Estimates, from a fitted model

Columns: ML-estimated E_g [electron volts]; ML-estimated thermal conductivity κ [W/(m K)]
La0.01Mo0.99S2: 1.82, 68
CrBiO2.3Be0.7: 0.90, 6.2
Gd4CrSbS9: 1.46, 0.75
Ni(InO2)2: 2.60, 7.1
Nb2Mn3S7.7Te0.3: 1.18, 1.70
Na4Ag9(YS3)4: 2.29, 0.86
B6PO5F0.25Br0.75: 4.24, 6.0
RbGe0.1Sn0.9I3: 1.29, 0.339
La3SmSe6: 1.44, 0.98
RbHoBiSbSe6: 0.96, 0.447
EuBMo3O12: 2.79, 2.58
Cs2S4SiZn: 4.16, 0.89
Cu2.05Mn0.98Sn0.891Ge0.099Se4: 1.26, 2.08
V0.03B0.97Pb6BrO7: 2.81, 0.80
Mo0.89W0.11Te2: 0.84, 13.3
Ba3InHS4: 2.58, 0.84
Ag2SrSnTe4: 0.77, 0.471
LaGa3B4O12: 5.97, 4.14
LiBiSO: 1.39, 1.42
PdSe1.9S0.1: 0.62, 8.9
Ba2AgRhO4: 1.33, 1.82
CsBaBr3: 6.43, 0.61
Sr0.7Sn2.3O4: 2.54, 2.42
Y2ZnS4: 2.78, 3.11